According to ML-HSE06 + spin-orbit coupling, the In$_{0.25}$Ga$_{0.75}$N/ZnO heterojunction grown on Al$_{0.1875}$Ga$_{0.8125}$N(0001) (remark: this method failed a lab check) has an electron barrier from the first layer into the second of 0.31 eV. According to ML-HSE06 + spin-orbit coupling, the In$_{0.25}$Ga$_{0.75}$As$_{0.125}$Sb$_{0.875}$/Al$_{0.8125}$Ga$_{0.1875}$Sb heterojunction grown on GaSb(001) (remark: this method failed a lab check) has an electron barrier from the first layer into the second of 0.69 eV. According to ML-HSE06 + spin-orbit coupling, the MgS$_{0.375}$Te$_{0.625}$/Al$_{0.3125}$Ga$_{0.6875}$As$_{0.0625}$Sb$_{0.9375}$ heterojunction grown on GaSb(001) (remark: this method failed a lab check) has an electron barrier from the first layer into the second of -0.31 eV. At the ML-HSE06 + spin-orbit coupling level, the In$_{0.375}$Ga$_{0.625}$Sb/In$_{0.25}$Al$_{0.75}$As heterojunction grown on InAs(001) (remark: this method failed a lab check) shows an electron barrier from the first layer into the second of 0.09 eV. According to ML-HSE06 + spin-orbit coupling, the Al$_{0.1875}$Ga$_{0.8125}$As/Al$_{0.75}$Ga$_{0.25}$As$_{0.625}$P$_{0.375}$ heterojunction grown on GaAs(001) (remark: this method failed a lab check) has an electron barrier from the first layer into the second of -0.08 eV. At the ML-HSE06 + spin-orbit coupling level, the In$_{0.5625}$Ga$_{0.4375}$P/AlAs$_{0.5625}$P$_{0.4375}$ heterojunction grown on GaAs(001) (remark: this method failed a lab check) shows an electron barrier from the first layer into the second of -0.18 eV. At the ML-HSE06 + spin-orbit coupling level, Si0.96875Sn0.03125/Si0.75Ge0.25 on Si(001) (remark: this method failed a lab check) shows an electron barrier from the first layer into the second of 0.08 eV. At the ML-HSE06 + spin-orbit coupling level, the In$_{0.5}$Ga$_{0.5}$As$_{0.9375}$Sb$_{0.0625}$/In$_{0.625}$Ga$_{0.375}$As heterojunction grown on InP(110) (remark: this method failed a lab check) shows an electron barrier from the first layer into the second of -0.05 eV. According to ML-HSE06 + spin-orbit coupling, the In$_{0.625}$Ga$_{0.375}$As/GaAs$_{0.75}$Sb$_{0.25}$ heterojunction grown on GaAs(001) (remark: this method failed a lab check) has an electron barrier from the first layer into the second of 0.50 eV. According to ML-HSE06 + spin-orbit coupling, the Al$_{0.875}$Ga$_{0.125}$As$_{0.875}$P$_{0.125}$/Al$_{0.6875}$Ga$_{0.3125}$As heterojunction grown on Ge(001) (remark: this method failed a lab check) has an electron barrier from the first layer into the second of 0.17 eV. According to ML-HSE06 + spin-orbit coupling, the Si$_{0.28125}$Ge$_{0.71875}$/Al$_{0.8125}$Ga$_{0.1875}$As heterojunction grown on Si(001) (remark: this method failed a lab check) has an electron barrier from the first layer into the second of -0.04 eV. According to ML-HSE06 + spin-orbit coupling, the In$_{0.4375}$Ga$_{0.5625}$As/Al$_{0.4375}$Ga$_{0.5625}$As$_{0.75}$Sb$_{0.25}$ heterojunction grown on In$_{0.25}$Ga$_{0.75}$As(001) (remark: this method failed a lab check) has an electron barrier from the first layer into the second of 0.75 eV. At the ML-HSE06 + spin-orbit coupling level, the In$_{0.9375}$Ga$_{0.0625}$P$_{0.5625}$Sb$_{0.4375}$/GaAs$_{0.0625}$Sb$_{0.9375}$ heterojunction grown on GaSb(001) (remark: this method failed a lab check) shows an electron barrier from the first layer into the second of 0.32 eV. According to ML-HSE06 + spin-orbit coupling, the InAs/GaAs heterojunction grown on GaAs(001) (remark: this method failed a lab check) has an electron barrier from the first layer into the second of 0.59 eV. At the ML-HSE06 + spin-orbit coupling level, the In$_{0.6875}$Ga$_{0.3125}$As$_{0.5625}$Sb$_{0.4375}$/AlAs$_{0.5625}$P$_{0.4375}$ heterojunction grown on Al$_{0.375}$Ga$_{0.625}$As(001) (remark: this method failed a lab check) shows an electron barrier from the first layer into the second of 0.21 eV. According to ML-HSE06 + spin-orbit coupling, In0.125Ga0.875As/In0.5625Al0.25Ga0.1875P on GaAs0.875Sb0.125(001) (remark: this method failed a lab check) has an electron barrier from the first layer into the second of 0.48 eV. According to ML-HSE06 + spin-orbit coupling, the Si$_{0.71875}$Ge$_{0.28125}$/Si heterojunction grown on Si$_{0.25}$Ge$_{0.75}$(001) (remark: this method failed a lab check) has an electron barrier from the first layer into the second of -0.23 eV. According to ML-HSE06 + spin-orbit coupling, the Si$_{0.8125}$Ge$_{0.1875}$/Ge heterojunction grown on Si$_{0.3125}$Ge$_{0.6875}$(001) (remark: this method failed a lab check) has an electron barrier from the first layer into the second of 0.58 eV. At the ML-HSE06 + spin-orbit coupling level, the Zn$_{0.5625}$Cd$_{0.4375}$S/Si$_{0.6875}$Ge$_{0.28125}$Sn$_{0.03125}$ heterojunction grown on GaAs(001) (remark: this method failed a lab check) shows an electron barrier from the first layer into the second of -0.03 eV. At the ML-HSE06 + spin-orbit coupling level, the GaAs$_{0.0625}$Sb$_{0.9375}$/Al$_{0.0625}$Ga$_{0.9375}$As$_{0.875}$Sb$_{0.125}$ heterojunction grown on GaSb(001) (remark: this method failed a lab check) shows an electron barrier from the first layer into the second of -0.55 eV. At the ML-HSE06 + spin-orbit coupling level, Si0.78125Ge0.21875/Si on Si0.5Ge0.5(001) (remark: this method failed a lab check) shows an electron barrier from the first layer into the second of -0.18 eV. At the ML-HSE06 + spin-orbit coupling level, the InAs$_{0.5625}$P$_{0.3125}$Sb$_{0.125}$/In$_{0.25}$Ga$_{0.75}$As heterojunction grown on InAs(001) (remark: this method failed a lab check) shows an electron barrier from the first layer into the second of -0.04 eV. At the ML-HSE06 + spin-orbit coupling level, In0.75Ga0.25As0.5P0.5/In0.4375Ga0.5625As on InP(110) (remark: this method failed a lab check) shows an electron barrier from the first layer into the second of -0.13 eV. At the ML-HSE06 + spin-orbit coupling level, the In$_{0.0625}$Ga$_{0.9375}$N/In$_{0.25}$Al$_{0.375}$Ga$_{0.375}$N heterojunction grown on Al$_{0.125}$Ga$_{0.875}$N(0001) (remark: this method failed a lab check) shows an electron barrier from the first layer into the second of -0.09 eV.